# Neural-network predictions for materials that may not exist

ML-r2SCAN gives Cu3TeS3 in P21/m a cohesive energy with spin-orbit coupling of 3.32 eV/atom. ML-r2SCAN predicts that ordered LaCu2Si0.5Ge1.5 in P-4m2 has a cohesive energy with spin-orbit coupling of 4.49 eV/atom. ML-r2SCAN predicts that SbSe11Sn4Y7 in P4_2/m has a cohesive energy with spin-orbit coupling of 4.66 eV/atom. ML-r2SCAN gives intermetallic Ni2PdAg2 in R-3m a cohesive energy with spin-orbit coupling of 3.74 eV/atom. ML-r²SCAN+rVV10 predicts that AgSeTeY in Cmm2 has a cohesive energy with spin-orbit coupling of 4.30 eV/atom. ML-r2SCAN predicts that intermetallic Rh6Cu5Sn in Cmmm has a cohesive energy with spin-orbit coupling of 4.53 eV/atom. ML-r²SCAN+rVV10 gives PbCuPdSe3 (lead copper palladium selenide) in P2_12_12_1 a cohesive energy with spin-orbit coupling of 3.40 eV/atom. ML-r²SCAN+rVV10 gives KMgSb (potassium magnesium antimonide) in P4/nmm a cohesive energy with spin-orbit coupling of 2.55 eV/atom. ML-r2SCAN predicts that intermetallic LiHfPtGa in F-43m has a cohesive energy with spin-orbit coupling of 4.81 eV/atom. ML-r2SCAN predicts that AgGe8BiPd4Pt8 in C2/m has a cohesive energy with spin-orbit coupling of 4.56 eV/atom. ML-r2SCAN predicts that intermetallic TaFe3Pd12 in P4/mmm has a cohesive energy with spin-orbit coupling of 4.68 eV/atom. ML-r²SCAN+rVV10 gives Cs2Zn3S4 (cesium zinc sulfide) in Ibam a cohesive energy with spin-orbit coupling of 3.22 eV/atom. ML-r²SCAN+rVV10 gives Ag2GeSeTe2 in Cmc2_1 a cohesive energy with spin-orbit coupling of 2.99 eV/atom. ML-r²SCAN+rVV10 gives ZnGa2As2 in R-3m a cohesive energy with spin-orbit coupling of 2.91 eV/atom. ML-r2SCAN gives La3PtAg in P-1 a cohesive energy with spin-orbit coupling of 4.51 eV/atom. ML-r2SCAN gives Ag3AuIn4Pd6Sc3 in C2/m a cohesive energy with spin-orbit coupling of 4.02 eV/atom.